However they are worded, all statements below give machine-learned estimates of the named method's results, not calculations or measurements. Some random noise has been added.

The value we adopt for the ML-predicted HSE binding energy for neutral pair from neutral constituents (positive = bound) of the F–W complex (FGe–WGe) in diamond-cubic Ge (Fd-3m) is about 2.1 eV.
Note that the ML-predicted r²SCAN dopant segregation energy for a single P atom replacing Si at the interface of SiGe (001) with an overlayer of HfGe (remark: an idealized interface) is about -1.4 eV.
ML-predicted r2SCAN+rVV10 puts the work of adhesion (energy per area to part the interface into relaxed surfaces, leaving the impurity where the energy is lower) for the Au (001)/MgO (001) boundary decorated with 6.3 Mn atoms per square nanometre (remark: this method failed a lab check: a work of adhesion's change between two substrates) at 1.6 J/m2.
The separation energy per unit area (after relaxation, impurity kept on the side that minimizes the energy) obtained with ML-predicted r2SCAN+rVV10 for YF₃ (010) coated with NiAl (110), with F at a coverage of 0.44 ML at the boundary (remark: this method failed a lab check: a work of adhesion's change between two substrates) is 0.5 J/m2.
Based on ML-predicted r²SCAN, the bulk-to-interface transfer energy (dopant energy at the best interface site minus that in the semiconductor) for an interstitial B atom sitting between the V film and the SiGe (110) surface (remark: an idealized interface) is estimated at -3.28 eV.
The relaxed adhesion energy (work per area to split the interface, minimized over which surface keeps the impurity) for Cd (0001) on TiO2-ended BaTiO₃ (001) with C at an areal density of 4.2 nm^-2 trapped beneath the film (remark: this method failed a lab check: a work of adhesion's change between two substrates), according to ML-predicted r2SCAN+rVV10, is 0.73 J/m2.
ML-predicted HSE puts the binding energy of the complex (> 0 is attractive) for neutral defects for Al on B's site next to Pt on B's site in h-BN (P63/mmc) at 0.6 eV.
Going by ML-predicted r²SCAN, the interface segregation energy (referenced to the dopant inside the semiconductor, negative if the best interface site attracts it) for an interstitial Fe atom at the junction of Pt (fcc) and Si (001) (remark: an idealized interface) should be -1.34 eV.
For a layer of Sn (100) on a substrate of W-ended W₂B (001) with B at 6.5 atoms per nm² sandwiched between them (remark: this method has passed no lab check, and failed one on pairs that react), the relaxed work of separation (impurity left on the energetically preferred surface) at the ML-predicted r2SCAN+rVV10 level of theory is about 2.0 J/m2.
Within ML-predicted r2SCAN+rVV10, the relaxed separation work for Ni (111) in contact with ZrN (110) across an interface containing 5.6e14 atoms/cm² of N (remark: this method has passed no lab check, and failed one on pairs that react) comes to 3.41 J/m2.
ML-predicted HSE predicts the binding energy E<sub>b</sub> (> 0 is attractive) for neutral defects for a pair made of a Br atom occupying a Si lattice site and a Cu atom occupying a Ge lattice site (BrSi–CuGe) in zinc-blende Si<sub>0.5</sub>Ge<sub>0.5</sub> (alloy in an ordered configuration) to be 2.6 eV.
Evaluating the segregation energy (minimum dopant energy over interface sites minus its energy within the semiconductor) for one Fe atom in an interstitial position at the interface of Si (110) with an overlayer of Ir₂Si (remark: an idealized interface) with ML-predicted r²SCAN gives -2.1 eV.
Here the bulk-to-interface transfer energy (dopant energy at the best interface site minus that in the semiconductor) for a single Se atom replacing Si at the interface of Sc₃RuC₄ on Si (110) (remark: an idealized interface) is given by ML-predicted r²SCAN as about -3.0 eV.
